Estimates from a network trained on simulations for possibly hypothetical materials.

(011)-oriented Sc₃RhCu surface (Cmcm)
functional: an ML model of the study of adsorption in HSE06+D4 (starting from r²SCAN+rVV10's structures)
HSE06-D4 Ead of H: -1.10 eV

K2Na4Se3O3F6 (C2/c)
functional: ML-DFT-HSE06
optical permittivity ε_opt: 2.34

InₓGa₁₋ₓAs (x = 0.25)/AlAs₁₋ₓSbₓ (x = 0.8125) heterojunction, strained to InP (110)
functional: ML-HSE06+SOC
remark: this method failed a lab check
ΔEv (In₀.₂₅Ga₀.₇₅As relative to AlAs₀.₁₈₇₅Sb₀.₈₁₂₅): -0.26 eV

AlAs₁₋ₓSbₓ (x = 0.625)/GaAs heterojunction, strained to InP (001)
functional: ML-HSE06+SOC
remark: this method failed a lab check
ΔEc (GaAs relative to AlAs₀.₃₇₅Sb₀.₆₂₅): -0.64 eV